Machine-learning estimates, not calculations

HfO2 (Pca21), F_i-Li_i pair / ML-estimated HSE06 (remark: shallow levels aren't counted) / transition level for 0/-2 relative to the VBM: 5.63 eV
α-quartz SiO2, Nb in place of one Si atom next to substitutional S on the O sublattice / ML-estimated HSE06 (remark: shallow levels aren't counted) / +3/+2 ionization level above the VBM: 0.34 eV